Output of a DFT surrogate for real and hypothetical materials.

We ran ML-r2SCAN meta-GGA on an amorphous SiO₂/HfO₂ stack with an oxide layer whose cations are 75% magnesium and 25% tellurium (remark: a learned potential made the glass; this method failed a lab check; the HfO2 is largely crystalline) and found that its threshold shift is -0.40 V.
We ran ML-r2SCAN meta-GGA on Ba₂CuIn₃ (space group Cm, monoclinic) and found that its estimated band gap is 0.0 eV.
When the interface between Nb₃Ag and amorphous hafnium oxide, with 2 interfacial O atoms per nm² is calculated with ML-r2SCAN meta-GGA (remark: a learned potential made the glass), the unrelaxed work of separation is 2.6 J/m².
We ran ML-r²SCAN+U on Na8Li5MnF17 (space group Cm) and found that its electron effective mass is 22 electron masses.
We ran ML-r²SCAN+D3 on gallium-silicon-tellurium-sulfur glass (14 at.% Ga, 7 at.% Si, 12 at.% Te and 67 at.% S) (remark: a learned potential made the glass) and found that its formation energy is -0.3 eV/atom.
When calcium pyrotantalate (110) covered by silver bromide (100) is calculated with ML-r²SCAN+rVV10 with HSE06 band edges, the valence offset (film less substrate) is 0.5 eV.
When the lead fluoride (111)/cobalt aluminide (110) interface is calculated with ML-r²SCAN+rVV10 (remark: this method failed a lab check), the work of separation is 0.8 J/m².
When Mn6SnO8 (space group Fm-3m) is calculated with ML-r2SCAN meta-GGA (remark: without LO-TO splitting), the highest zone-center phonon is 556 cm⁻¹.
We ran ML-r2SCAN meta-GGA on Ba₄MgNi (space group F-43m, cubic) and found that its bulk modulus is 14 GPa.
We ran ML-r²SCAN+rVV10 on Rb₃ScSe₃(101) surface (space group P2₁/m, monoclinic) and found that its surface energy is 0.3 J/m².
When Ta(CO3)F (space group P-62m) is calculated with ML-r2SCAN meta-GGA, the estimated band gap is 2.7 eV.
When amorphous Ge62Sb3Te35 is calculated with ML-HSE06 hybrid DFT (remark: a learned potential made the glass), the estimated gap without tail states is 1.3 eV.
We ran an ML model of the study of adsorption in HSE06 (starting from r²SCAN+rVV10's structures) on C₁₂H₈N₆(11-20) surface (space group P31m, trigonal) and found that its adsorption energy of CO by HSE06 is -0.2 eV.
When a neutral N vacancy defect (Vac_N) in Ti₄Ge₂N₃ (space group P-6, hexagonal) (N-rich) is calculated with ML-r2SCAN meta-GGA, the formation energy is 3.0 eV.
We ran ML-r2SCAN meta-GGA on Mg₃Bi₂Au₄ (space group Cmmm, orthorhombic) and found that its bulk modulus is 72 GPa.
When NiGaSn (space group Aea2) is calculated with ML-r²SCAN, quasi-harmonic to first order, the mean linear thermal expansion at 300 K by r2SCAN is 16 10⁻⁶/K.
When ScMoFe₄(311) surface (space group F-43m, cubic) is calculated with ML-r2SCAN meta-GGA, the surface energy is 2.3 J/m².
When gallium-germanium-tellurium-selenium glass (9 at.% Ga, 19 at.% Ge, 13 at.% Te and 59 at.% Se) is calculated with ML-r²SCAN+D3 (remark: a learned potential made the glass), the formation energy is -0.2 eV/atom.
When the H-terminated diamond (100)–tungsten interface is calculated with ML-r²SCAN with HSE06 band edges (remark: this method failed a lab check), the electron barrier is 4.7 eV.
When BaNiIn (space group P1, triclinic) is calculated with ML-r2SCAN meta-GGA, the formation energy is -0.3 eV per atom.
When O vacancy migration in dibarium titanate (space group P6₂22, hexagonal) (ion charge: -2, path: the easiest) is calculated with ML-r²SCAN on a learned potential's paths, the migration barrier is 0.4 eV.
When the (010) surface of V3SiN (space group Cmcm) is calculated with ML-r2SCAN meta-GGA, the work function is 4.6 eV.
We ran ML-r2SCAN meta-GGA on Li2AgAl (space group F-43m) and found that its formation energy is -0.2 eV per atom.
When Y₁₀S₁₉(130) surface (space group P4₂/n, tetragonal) is calculated with an ML model of the study of adsorption in HSE06 (starting from r²SCAN+rVV10's structures), the adsorption energy of S by HSE06 is -0.2 eV.
When Bi₃Te₂S₂ (space group C2/m, monoclinic) is calculated with ML-r²SCAN+rVV10, the formation energy is -0.2 eV per atom.
When Ca4Zn2Si7RhAu8 (space group P-4m2) is calculated with ML-r²SCAN, quasi-harmonic to first order, the mean linear thermal expansion at 300 K by r2SCAN is 14 10⁻⁶/K.
When ScZr16Si7 (space group I422) is calculated with ML-DFT (PBEsol), the phonon-limited resistivity at 300 K is 91 μΩ cm.
We ran ML-r2SCAN meta-GGA on NaCuTe (space group Pnma) (at 300 K) and found that its isotopically pure lattice thermal conductivity is 0.8 W/(m K).
We ran ML-r2SCAN meta-GGA on IrLa on amorphous SiO2 (remark: a learned potential made the glass; this method failed a lab check) and found that its effective work function is 3.1 eV.
When bilayer PtIrTe4 is calculated with ML-r²SCAN+rVV10 (remark: this method failed a lab check), the work of separation is 0.70 J/m².
When Na₂Li₂HfSe₄ (space group C222, orthorhombic) is calculated with ML-r²SCAN+rVV10, the electron effective mass is 1.0 electron masses.
We ran ML-r2SCAN meta-GGA on MgRuCoSn(113) surface (space group P4mm, tetragonal) and found that its work function is 4.1 eV.